Estimates for ideal, clean interfaces

With ML-estimated r2SCAN+rVV10, we obtain for cubic MgPd (111) on cubic PtSn2 (111) an ideal work of separation (W_sep) of 2.51 J/m2. With ML-estimated r2SCAN+rVV10, we obtain for Fm-3m Au(100) on Fm-3m K2S(111) (remark: this method failed a lab check: work of separation) an ideal work of separation (W_sep) of 0.46 J/m2. With ML-estimated r2SCAN+rVV10, we obtain for P63/mmc Hf(0001) on Fm-3m CaF2(110) (remark: this method failed a lab check: work of separation) an ideal work of separation (W_sep) of 0.85 J/m2. Calculations on hexagonal TaSi2 (10-11) on cubic BaSe (100) with ML-estimated r2SCAN+rVV10 (remark: this method failed a lab check: work of separation) yield an ideal work of separation (W_sep) of 0.73 J/m2. With ML-estimated r2SCAN+rVV10, we obtain for cubic InAs (110) on pyrochlore-type La2Zr2O7 (110) an ideal work of separation (W_sep) of 0.55 J/m2. With ML-estimated r2SCAN+rVV10, we obtain for hexagonal AlB2 (0001) on trigonal BaSb2O6 (10-11) (remark: this method failed a lab check: work of separation) an ideal work of separation (W_sep) of 2.12 J/m2. Calculations on face-centered cubic Au (111) on C11b TaNi2 (110) with ML-estimated r2SCAN+rVV10 yield an ideal work of separation (W_sep) of 3.44 J/m2. Calculations on orthorhombic NiGe (101) on rhombohedral Bi (01-15) with ML-estimated r2SCAN+rVV10 yield an ideal work of separation (W_sep) of 1.42 J/m2. Calculations on tetragonal Ta2B (211) on cubic SrMg (100) with ML-estimated r2SCAN+rVV10 yield an ideal work of separation (W_sep) of 2.46 J/m2. With ML-estimated r2SCAN+rVV10, we obtain for cubic TmAu (100) on cubic Laves phase YRh2 (110) an ideal work of separation (W_sep) of 3.61 J/m2. With ML-estimated r2SCAN+rVV10, we obtain for cubic HfPdSn (110) on cubic BP (110) an ideal work of separation (W_sep) of 2.45 J/m2. With ML-estimated r2SCAN+rVV10, we obtain for MgCu2-type YNi2 (111) on B2 TmTl (111) an ideal work of separation (W_sep) of 3.1 J/m2.